ML-r²SCAN, quasi-harmonic to first order gives Co8Pt (I4/mmm) a r²SCAN orientation-averaged coefficient of linear thermal expansion at 300 K of 10.7 ppm/K.